Machine-learning estimates (not first-principles results)

We ran ML-r²SCAN on Ga dissolved in Co at 500 K and found that its GB segregation free energy is -0.20 eV.
We ran ML-r²SCAN on N dissolved in Rh at 600 K and found that its GB segregation free energy is -0.90 eV.
We ran ML-r²SCAN on V dissolved in W at 650 K and found that its GB segregation free energy is -0.17 eV.
We ran ML-r²SCAN on Ga dissolved in Co at 850 K and found that its GB segregation free energy is -0.20 eV.
We ran ML-r²SCAN on Os dissolved in Pt at 400 K and found that its GB segregation free energy is 0.00 eV.
We ran ML-r²SCAN on Be dissolved in Ni at 400 K and found that its GB segregation free energy is -0.40 eV.
We ran ML-r²SCAN on As dissolved in Ir at 400 K and found that its GB segregation free energy is -1.17 eV.
We ran ML-r²SCAN on H dissolved in Cu at 800 K and found that its GB segregation free energy is -0.20 eV.